Estimates, from a fitted model

Columns: ML-estimated θ_D [K]; ML-estimated highest phonon frequency [cm-1]; ML-estimated bulk modulus [GPa]; ML-estimated thermal conductivity [W/(m K)]; ML-estimated linear thermal expansion coefficient [ppm/K]
EuBiMg is 190 200 34.0 2.20 17.7
Cu3PS5 is 312 540 69 1.80 12.4
LiCaAs (Pnma) is 383 370 46.1 3.84 17.4
La2Co16.5Ti0.5 is 343 320 128 14.6 10.5
La2Ir2S7 is 290 380 98 3.10 10.2
Ba0.92V4O3.1Ge8.9 (Im-3) is 347 480 100 2.04 12.2
La5Sn3O is 207 290 60 1.05 13.6
V5P1.36B1.64 is 659 660 224 24.4 8.5
Ce3Sb is 181 150 41.1 2.74 13.7
MnSbS3 is 244 330 35.9 1.47 14.2
CdZn2Sb2 is 188 170 49.5 2.11 17.4
Fe3Rh is 373 270 160 42.4 10.2
Nd2Zr17Sc2 is 249 210 76 10.0 8.0
NbZn13 is 329 250 92 36.0 20.3
Pr2Mo2O7 is 464 720 146 3.08 9.1
BeTiNi2Sb2 is 383 390 115 5.7 11.0
Pt5Re2Ge7 is 240 270 167 7.3 11.6
Sn0.1Te0.2Pb0.9Se0.8 is 176 58 48.7 1.02 20.0
B4CeGe2Ir (P4/mmm) is 426 810 168 9.9 8.5
SnAsSe2 (P-6m2) is 199 210 37.7 1.14 16.4
LaGe3Ru (I4mm) is 299 280 100 20.7 12.4
Fe2V4C (Fd-3m) is 495 640 223 7.7 9.0
Sr3Er2(PSe4)4 is 198 440 33.1 0.81 14.7
TaCuTe5 is 165 220 29.1 1.59 13.6